Surrogate-model predictions

With ML-estimated r²SCAN+rVV10, we obtain for Fd-3m La2Zr2O7(110) on P21/m HfSe3(001) a work of separation of 0.31 J/m².
With ML-estimated r²SCAN+rVV10, we obtain for Cmcm ScGe(001) on Cmce BaSiN2(010) (remark: this method failed a lab check: work of separation) a work of separation of 0.61 J/m².
Calculations on cubic CdS(110) covered by trigonal Ti₂O(0001) with ML-estimated r²SCAN+rVV10 (remark: this method failed a lab check: work of separation) yield a work of separation of 2.68 J/m².
Calculations on cubic Bi₄Ge₃O₁₂(110) covered by orthorhombic ZrO₂(110) with ML-estimated r²SCAN+rVV10 yield a work of separation of 1.79 J/m².
With ML-estimated r²SCAN+rVV10, we obtain for cubic K₂Pt(110) covered by monoclinic Cu₂SnS₃(010) a work of separation of 1.23 J/m².
With ML-estimated r²SCAN+rVV10, we obtain for I4mm Pb2ZrTiO6(100) [perovskite (110)] on Fm-3m LaP(100) a work of separation of 1.12 J/m².
With ML-estimated r²SCAN+rVV10, we obtain for tetragonal Hf₂Si(001) covered by hexagonal Re(101̄0) a work of separation of 5.11 J/m².
Calculations on AgMg(110) bonded to WO₃(001) with ML-estimated r²SCAN+rVV10 (remark: this method failed a lab check: a work of adhesion's change between two substrates) yield a work of separation of 1.43 J/m².
With ML-estimated r²SCAN+rVV10, we obtain for rhombohedral LaCuO₂(011̄2) covered by orthorhombic BiTi₈O₇(010) (remark: this method failed a lab check: work of separation) a work of separation of 1.26 J/m².
Calculations on Re(0001) bonded to HfN(001) with ML-estimated r²SCAN+rVV10 (remark: this method has passed no lab check, and failed one on pairs that react) yield a work of separation of 3.49 J/m².
Calculations on tetragonal CuBSe₂(101) covered by tetragonal TiAl₃(112) with ML-estimated r²SCAN+rVV10 (remark: this method failed a lab check: work of separation) yield a work of separation of 1.79 J/m².
Calculations on trigonal PbSb₂O₆(112̄0) covered by cubic HoTl(110) with ML-estimated r²SCAN+rVV10 (remark: this method failed a lab check: work of separation) yield a work of separation of 3.53 J/m².